Estimates, from a fitted model

# ML-estimated compression modulus [GPa]; ML-estimated fusion temperature [kelvins]; ML-estimated thermal expansion coefficient [10⁻⁶ K⁻¹]; ML-estimated Young's modulus [GPa]; ML-estimated heat of formation [eV per atom]
KRu₂O₆: 81, 1185, 11.7, 98, -1.15
YbSi₂Ru₃: 195, 2071, 8.5, 223, -0.67
MgTaAu₂: 153, 1584, 13.5, 124, -0.33
HAsO₂: 19.1, 451, 29.7, 29.5, -1.17
PrYO₃: 149, 2425, 9.5, 179, -3.84
Sn2Rh0.9Zn0.1: 121, 1290, 13.4, 143, -0.43
Fe₃Os₂: 275, 2102, 8.4, 400, 0.06
Co₂SO₄: 85, 1255, 12.5, 99, -1.36
Rb₂CuF₄: 35.2, 925, 22.6, 43.2, -2.57
Ir₀.₇₄Rh₀.₂₆: 325, 2385, 7.0, 488, 0.00
Na3CoN: 38.4, 944, 25.8, 48.3, -0.13
HfO₄Pb: 177, 1878, 4.6, 163, -2.37
Sn(Mo₃Se₄)₂: 59, 1366, 13.5, 61, -0.55
IrI3: 22.8, 829, 22.0, 34.0, -0.22